Properties predicted by machine learning for materials that may not exist (not first-principles results)

According to ML-r²SCAN+rVV10, cubic RbF(100)/rhombohedral Al2O3(0001), lattice match 3 (remark: this method failed a lab check) has a work of separation per unit area of 1.5 J/m².
According to ML-r²SCAN+rVV10, Fm-3m Au(100) on P63/mmc Cr2AlC(0001) (remark: this method failed a lab check) has a work of separation per unit area of 4.1 J/m².
According to ML-r²SCAN+rVV10, hexagonal AuSn(10-11)/fcc Al(100) (remark: this method failed a lab check) has a work of separation per unit area of 2.0 J/m².
At the ML-r²SCAN+rVV10 level, hexagonal WS2(0001)/orthorhombic GeAsSe(001) (remark: this method failed a lab check) shows a work of separation per unit area of 0.3 J/m².
According to ML-r²SCAN+rVV10, hexagonal NiSb(10-10)/trigonal CaIr2P2(10-10) (remark: this method failed a lab check) has a work of separation per unit area of 1.5 J/m².
According to ML-r²SCAN+rVV10, Fm-3m RbBr(100) on Pm-3m LaAlO3(100), fit 2 (remark: this method failed a lab check) has a work of separation per unit area of 0.6 J/m².
According to ML-r²SCAN+rVV10, bcc W(110)/cubic CaS(100) (remark: this method failed a lab check) has a work of separation per unit area of 1.2 J/m².
At the ML-r²SCAN+rVV10 level, I41/amd HfSiO4(110) on C2/c VS4(11-1) (remark: this method failed a lab check) shows a work of separation per unit area of 0.4 J/m².
At the ML-r²SCAN+rVV10 level, orthorhombic PdF4(100)/orthorhombic NiSi(011) (remark: this method failed a lab check) shows a work of separation per unit area of 4.8 J/m².
At the ML-r²SCAN+rVV10 level, R-3m CdCl2(0001) on I4/mmm SnF4(001) (remark: this method failed a lab check) shows a work of separation per unit area of 0.1 J/m².
According to ML-r²SCAN+rVV10, Im-3m V(110) on Fm-3m NbN(100) (remark: this method failed a lab check) has a work of separation per unit area of 4.1 J/m².
According to ML-r²SCAN+rVV10, P63/mmc Mo2GaC(0001) on Im-3m V(110) (remark: this method failed a lab check) has a work of separation per unit area of 5.9 J/m².
According to ML-r²SCAN+rVV10, hexagonal LiPd(0001)/TiO2(100) [P4_2/mnm], lattice match 2 (remark: this method failed a lab check) has a work of separation per unit area of 1.6 J/m².
According to ML-r²SCAN+rVV10, CsCl-type TlCl(110)/cubic ZnS(111)B, lattice match 3 (remark: this method failed a lab check) has a work of separation per unit area of 0.6 J/m².
According to ML-r²SCAN+rVV10, cubic BaZrO3(100)/trigonal ThCu2P2(0001) (remark: this method failed a lab check) has a work of separation per unit area of 1.0 J/m².
At the ML-r²SCAN+rVV10 level, cubic YMg(100)/rhombohedral Sb2Te3(0001) (remark: this method failed a lab check) shows a work of separation per unit area of 2.8 J/m².